# Approximate values from a learned model (not calculations)

[ML-HSE06+SOC] Hg₀.₃₁₂₅Mg₀.₆₈₇₅Se₀.₉₃₇₅Te₀.₀₆₂₅/Al₀.₈₁₂₅Ga₀.₁₈₇₅As₀.₁₈₇₅Sb₀.₈₁₂₅ interface on GaSb(001) (remark: this method failed a lab check): valence band offset Ev(Hg₀.₃₁₂₅Mg₀.₆₈₇₅Se₀.₉₃₇₅Te₀.₀₆₂₅) − Ev(Al₀.₈₁₂₅Ga₀.₁₈₇₅As₀.₁₈₇₅Sb₀.₈₁₂₅) = -1.24 eV